Estimates for ideal, clean interfaces

MoSi$_2$(001)/V$_2$O$_5$(001) interface / ML-predicted r2SCAN+rVV10 (remark: this method failed a lab check: work of separation) / interface separation energy: 1.9 J m-2
LiPb(01$\bar{1}$2)/GeAsSe(001) interface / ML-predicted r2SCAN+rVV10 (remark: this method failed a lab check: work of separation) / interface separation energy: 0.4 J m-2
Be(0001)/Ta$_2$Si(112) interface / ML-predicted r2SCAN+rVV10 / interface separation energy: 3.5 J m-2
I4/mmm La2BiO2(101) on I4/mmm TaNi2(110) / ML-predicted r2SCAN+rVV10 / interface separation energy: 2.3 J m-2
Fm-3m HfN(100) on Pnma Sb2S3(100) / ML-predicted r2SCAN+rVV10 (remark: this method failed a lab check: work of separation) / interface separation energy: 1.5 J m-2
IrGe(011)/Gd$_3$GaO$_6$(110) interface / ML-predicted r2SCAN+rVV10 (remark: this method failed a lab check: work of separation) / interface separation energy: 1.4 J m-2
NbGa$_3$(001)/Nb$_5$N$_6$(0001) interface / ML-predicted r2SCAN+rVV10 / interface separation energy: 2.2 J m-2
P42/mnm RuO2(110) on Pm-3m MgAg(110) / ML-predicted r2SCAN+rVV10 / interface separation energy: 2.8 J m-2
P63/mmc Mg(0001) on P-62m TaN(11-20) / ML-predicted r2SCAN+rVV10 / interface separation energy: 2.4 J m-2
HoHg(110)/CsO(011) interface / ML-predicted r2SCAN+rVV10 (remark: this method failed a lab check: work of separation) / interface separation energy: 0.6 J m-2
V$_3$Sb(110)/Pd(110) interface / ML-predicted r2SCAN+rVV10 / interface separation energy: 5.9 J m-2
CuAl$_2$(101)/ZnAs(010) interface / ML-predicted r2SCAN+rVV10 (remark: this method failed a lab check: work of separation) / interface separation energy: 1.5 J m-2
β-Co(110)/ZrSiO$_4$(100) interface / ML-predicted r2SCAN+rVV10 (remark: this method failed a lab check: work of separation) / interface separation energy: 1 J m-2
Pt$_3$Ge$_2$(100)/TiS$_3$(001) interface / ML-predicted r2SCAN+rVV10 (remark: this method failed a lab check: work of separation) / interface separation energy: 1.2 J m-2
LaB$_6$(111)/Hf$_2$S(0001) interface / ML-predicted r2SCAN+rVV10 / interface separation energy: 3.2 J m-2
LaPb$_3$(100)/ThGe(100) interface / ML-predicted r2SCAN+rVV10 / interface separation energy: 1.4 J m-2
NbP(101)/YAg(111) interface / ML-predicted r2SCAN+rVV10 / interface separation energy: 3.1 J m-2
TaAs(101)/MnPd(110) interface / ML-predicted r2SCAN+rVV10 / interface separation energy: 3.2 J m-2
ZrTe$_5$(010)/Y$_3$Ge$_4$(001) interface / ML-predicted r2SCAN+rVV10 / interface separation energy: 1 J m-2
Sb(0001)/C-terminated Ti$_3$AlC(001) (antiperovskite structure) interface / ML-predicted r2SCAN+rVV10 (remark: this method has passed no lab check, and failed one on pairs that react) / work of interfacial separation per unit area: 1.2 J m-2
MgPd(110)/cubic ZnS(110) interface / ML-predicted r2SCAN+rVV10 (remark: this method failed a lab check: work of separation) / interface separation energy: 1.1 J m-2
Ba$_2$ZnN$_2$(101)/wurtzite CuI(10$\bar{1}$0) interface / ML-predicted r2SCAN+rVV10 / interface separation energy: 0.4 J m-2
YbIn(100)/CuCrO$_2$(1$\bar{1}$02) interface / ML-predicted r2SCAN+rVV10 (remark: this method failed a lab check: work of separation) / interface separation energy: 1.7 J m-2
LaCrO3(110) grown on Sr3P2O8(0001) / ML-predicted r2SCAN+rVV10 / interface separation energy: 1.2 J m-2
Pm-3m TmTl(111) on P63mc CdSe(0001)A / ML-predicted r2SCAN+rVV10 (remark: this method failed a lab check: work of separation) / interface separation energy: 1.8 J m-2
Bi(0001)/TiN(110) (rock salt structure) interface / ML-predicted r2SCAN+rVV10 (remark: this method has passed no lab check, and failed one on pairs that react) / work of interfacial separation per unit area: 1 J m-2
Ag(111)/NbB$_2$(11$\bar{2}$0) interface / ML-predicted r2SCAN+rVV10 / interface separation energy: 2.3 J m-2
Zr$_2$Si(001)/hexagonal MoS$_2$(0001) interface / ML-predicted r2SCAN+rVV10 (remark: this method failed a lab check: work of separation) / interface separation energy: 2 J m-2
ScAl$_3$(110)/Mn$_2$Au(110) interface / ML-predicted r2SCAN+rVV10 / interface separation energy: 2.5 J m-2
In(101)/Bi$_2$O$_2$Se(112) interface / ML-predicted r2SCAN+rVV10 (remark: this method failed a lab check: work of separation) / interface separation energy: 0.8 J m-2
LaCuOS(102)/KNbO$_3$(010) interface / ML-predicted r2SCAN+rVV10 / interface separation energy: 1 J m-2
In(110)/Ti$_5$Se$_4$(100) interface / ML-predicted r2SCAN+rVV10 / interface separation energy: 1.1 J m-2